Surrogate-model predictions

Formula & Symmetry & System & Functional & Remark & Result \\
\hline
4H-SiC & - & complex of a substitutional aluminum impurity at the carbon site and a substitutional vanadium impurity at the silicon site & surrogate DFT-HSE06 & - & binding energy (positive if they attract) (Al_C(-1) + vanadium_Si(-1) → Al_C–vanadium_Si(-2)) -0.35 eV \\
wurtzite GaN & P63mc & Zr on Ga's site next to interstitial vanadium (V, which isn't a vacancy) & surrogate DFT-HSE06 & - & binding energy (positive if they attract) (between neutral defects) 0.63 eV \\
α-Al2O3 & R-3c, rhombohedral & cadmium–lithium complex (Cd_Al–Li_i) & estimated DFT-HSE06 & - & binding energy (positive if they attract) (Fermi level at mid-gap) 0.64 eV \\
BN & F-43m & Cl on N's site next to Si on B's site & estimated DFT-HSE06 & - & binding energy (positive if they attract) (Fermi level at the conduction band's bottom) 1.99 eV \\
C & Fd-3m, cubic & chlorine–chromium complex (Cl_i–Cr_i) & surrogate DFT-HSE06 & shallow levels aren't counted & transition level above valence band (+3/+2) 0.09 eV \\
polar orthorhombic HfO2 & Pca21, orthorhombic & nitrogen–vacancy complex (N_O–v_O) & surrogate DFT-HSE06 & - & binding energy (positive if they attract) (N_O(+1) + v_O(+2) → N_O–v_O(+3)) 0.34 eV \\
monoclinic Ga2O3 & - & copper–hydrogen complex (Cu_i–H_i) & ML-DFT-HSE06 & - & binding energy (positive if they attract) (Cu_i(+2) + H_i(+1) → Cu_i–H_i(+3)) -0.62 eV \\
alpha-quartz SiO2 & P3221 & As on O's site next to Na on Si's site & ML-DFT-HSE06 & - & binding energy (positive if they attract) (As_O(+1) + Na_Si(+1) → As_O–Na_Si(+2)) 7.67 eV \\
GaSb-I & - & indium–phosphorus complex (In_Ga–P_Ga) & surrogate DFT-HSE06 & - & binding energy (positive if they attract) (between neutral defects) 0.16 eV \\
zinc blende AlAs & - & arsenic-vacancy-assisted migration of arsenic-site carbon, charge state +2 & ML-DFT-HSE06 & - & migration barrier 2.39 eV \\
monoclinic ZrO2 & - & cadmium–carbon complex (Cd_Zr–C_i) & ML-DFT-HSE06 & shallow levels aren't counted & transition level above valence band (+2/-1) 3.29 eV \\
diamond cubic Si & Fd-3m, cubic & palladium–oxygen complex (Pd_Si–O_i) & ML-predicted DFT-HSE06 & shallow levels aren't counted & transition level above valence band (+1/0) 0.14 eV \\
2H-AlN & - & chromium–hydrogen complex (Cr_i–H_i) & surrogate DFT-HSE06 & shallow levels aren't counted & transition level below conduction band (0/-1) 0.89 eV \\